Neural-network predictions for real and hypothetical materials:

We ran ML-r2SCAN on the (0001) face of TcNiSi2 [P3] and found that its surface energy σ is 2.10 J/m^2.